C30H28N4 [P-1], C vacancy, in the growth that favours it most | ML-r²SCAN+rVV10 with HSE06 band edges (remark: further charges may be stable) | energy of defect formation with the Fermi level at the gap centre 0.4 eV
silver magnesium indium sulfide AgMg2InS4 [I-42m], substitutional Li impurity at the Mg site, in the growth that favours it most | ML-r²SCAN with HSE06 band edges (remark: further charges may be stable) | energy of defect formation with the Fermi level at the gap centre 0.4 eV
Mg3BN3 [P4/mmm], Zn in an interstitial position, in the growth that favours it most | ML-r²SCAN with HSE06 band edges (remark: further charges may be stable) | energy of defect formation with the Fermi level at the gap centre 3.0 eV
barium zinc sulfide Ba2ZnS3 [Pnma], interstitial S, in the growth that favours it most | ML-r²SCAN with HSE06 band edges (remark: further charges may be stable) | energy of defect formation with the Fermi level at the gap centre 1.2 eV
Al4SiO8 [P-4m2], Ni in an interstitial position | an ML model of the study of a defect (r²SCAN+rVV10, against HSE06's band edges) (remark: further charges may be stable) | defect formation energy E_f (EF at midgap, most favorable chemical potentials) 3.1 eV
calcium zinc oxide CaZnO2 [Pna2_1], interstitial Zn, in the growth that favours it most | ML-r²SCAN with HSE06 band edges (remark: further charges may be stable) | energy of defect formation with the Fermi level at the gap centre 0.8 eV
beryllium zinc carbide Be31ZnC16 [I-43m], Na in an interstitial position | an ML model of the study of a defect (r²SCAN, against HSE06's band edges) (remark: further charges may be stable) | defect formation energy E_f (EF at midgap, most favorable chemical potentials) 6.6 eV
cadmium mercury zinc selenide CdHgZn2Se4 [I-42m], Se vacancy, in the growth that favours it most | ML-r²SCAN+rVV10 with HSE06 band edges (remark: further charges may be stable) | energy of defect formation with the Fermi level at the gap centre 1.7 eV
strontium germanide Sr2Ge [Pnma], substitutional Y impurity at the Sr site, in the growth that favours it most | ML-r²SCAN with HSE06 band edges (remark: further charges may be stable) | energy of defect formation with the Fermi level at the gap centre 0.0 eV
lanthanum molybdenum oxide La6MoO12 [R-3], substitutional Hf impurity at the La site, in the growth that favours it most | ML-r²SCAN with HSE06 band edges (remark: further charges may be stable) | energy of defect formation with the Fermi level at the gap centre -0.3 eV
MgSnSbAs [Cc], substitutional O impurity at the Sb site, in the growth that favours it most | ML-r²SCAN+rVV10 with HSE06 band edges (remark: further charges may be stable) | energy of defect formation with the Fermi level at the gap centre 2.9 eV
CdSiAsP [Cc], P on As's site, in the growth that favours it most | ML-r²SCAN with HSE06 band edges (remark: further charges may be stable) | energy of defect formation with the Fermi level at the gap centre 0.0 eV
BiAsO4 [I4_1/amd], substitutional Ge impurity at the As site | an ML model of the study of a defect (r²SCAN, against HSE06's band edges, with one trapped carrier's self-interaction removed) (remark: further charges may be stable) | defect formation energy E_f (EF at midgap, most favorable chemical potentials) 0.1 eV
strontium scandium gallium sulfide Sr2ScGaS5 [Cmc2_1], substitutional Co impurity at the Sc site, in the growth that favours it most | ML-r²SCAN with HSE06 band edges (remark: further charges may be stable) | energy of defect formation with the Fermi level at the gap centre 0.7 eV
Ge4SeS3 [P-1], substitutional Co impurity at the Ge site | an ML model of the study of a defect (r²SCAN+rVV10, against HSE06's band edges) (remark: further charges may be stable) | defect formation energy E_f (EF at midgap, most favorable chemical potentials) 1.3 eV
sodium tantalum niobium oxide Na8TaNb7O24 [R3], substitutional W impurity at the Nb site, in the growth that favours it most | ML-r²SCAN with HSE06 band edges (remark: further charges may be stable) | energy of defect formation with the Fermi level at the gap centre -1.7 eV
LiZn2PS4 [Pmn21], Al on Zn's site | an ML model of the study of a defect (r²SCAN, against HSE06's band edges) (remark: further charges may be stable) | defect formation energy E_f (EF at midgap, most favorable chemical potentials) 0.8 eV
magnesium indium palladium oxide Mg2InPdO4 [Cm], In vacancy, in the growth that favours it most | ML-r²SCAN with HSE06 band edges (remark: further charges may be stable) | energy of defect formation with the Fermi level at the gap centre 2.6 eV
indium aluminum antimonide In3AlSb4 [I-42m], substitutional Sn impurity at the In site, in the growth that favours it most | ML-r²SCAN+rVV10 with HSE06 band edges (remark: further charges may be stable) | energy of defect formation with the Fermi level at the gap centre 0.2 eV
BaMgAl4Zn2S10 [R32], interstitial S, in the growth that favours it most | ML-r²SCAN+rVV10 with HSE06 band edges (remark: further charges may be stable) | energy of defect formation with the Fermi level at the gap centre 1.0 eV
BaB2Se4 [Cccm], N on Se's site, in the growth that favours it most | ML-r²SCAN+rVV10 with HSE06 band edges (remark: further charges may be stable) | energy of defect formation with the Fermi level at the gap centre 3.0 eV
strontium tungsten oxide SrWO4 [I4_1/a], substitutional N impurity at the O site, in the growth that favours it most | ML-r²SCAN with HSE06 band edges (remark: further charges may be stable) | energy of defect formation with the Fermi level at the gap centre 2.1 eV
KMg2BiTe [Pnnm], interstitial Se | an ML model of the study of a defect (r²SCAN, against HSE06's band edges) (remark: further charges may be stable) | defect formation energy E_f (EF at midgap, most favorable chemical potentials) 2.0 eV
Sb2Te3 [Pnma], substitutional Se impurity at the Te site, in the growth that favours it most | ML-r²SCAN+rVV10 with HSE06 band edges (remark: further charges may be stable) | energy of defect formation with the Fermi level at the gap centre 0.1 eV
strontium cobalt tantalum oxide Sr2CoTaO6 [Fm-3m], substitutional N impurity at the O site, in the growth that favours it most | ML-r²SCAN with HSE06 band edges (remark: further charges may be stable) | energy of defect formation with the Fermi level at the gap centre 3.2 eV
cadmium beryllium sulfide Cd3BeS4 [P-43m], substitutional Cl impurity at the S site, in the growth that favours it most | ML-r²SCAN with HSE06 band edges (remark: further charges may be stable) | energy of defect formation with the Fermi level at the gap centre -0.1 eV
ScHfC2N5 [Cmcm], Ni on Sc's site | an ML model of the study of a defect (r²SCAN, against HSE06's band edges) (remark: further charges may be stable) | defect formation energy E_f (EF at midgap, most favorable chemical potentials) 2.5 eV
beryllium oxide BeO [F-43m], substitutional N impurity at the O site | an ML model of the study of a defect (r²SCAN, against HSE06's band edges) (remark: further charges may be stable) | defect formation energy E_f (EF at midgap, most favorable chemical potentials) 1.0 eV
MgC7N6O6 [Cmcm], interstitial P | an ML model of the study of a defect (r²SCAN, against HSE06's band edges) (remark: further charges may be stable) | defect formation energy E_f (EF at midgap, most favorable chemical potentials) 5.7 eV
sodium thulium indium sulfide Na3Tm2InS6 [P-3m1], Tm on the Na site, in the growth that favours it most | ML-r²SCAN+rVV10 with HSE06 band edges (remark: further charges may be stable) | energy of defect formation with the Fermi level at the gap centre -0.3 eV
La4Sn2O7S3 [I4_1/amd], substitutional Pr impurity at the La site, in the growth that favours it most | ML-r²SCAN with HSE06 band edges (remark: further charges may be stable) | energy of defect formation with the Fermi level at the gap centre -0.1 eV
CaMgSi2O6 [C2/c], substitutional Pb impurity at the Mg site, in the growth that favours it most | ML-r²SCAN with HSE06 band edges (remark: further charges may be stable) | energy of defect formation with the Fermi level at the gap centre 1.3 eV